Estimated by a model fitted to DFT

crystal & method & W_sep [J/m²] \\
\hline
cubic ScPd₃(111) covered by tetragonal TaO₂(100) & ML-predicted r2SCAN+rVV10 & 2.11 \\
trigonal MgCl₂(0001) covered by ε-GaSe(0001) & ML-predicted r2SCAN+rVV10 & 0.23 \\